# Learned estimates of DFT results

ML-r2SCAN+U run on MgRhTaO6 (P4_2nm, tetragonal), 300 K finished: four phonon percent of heat carrying phonons scattering = 6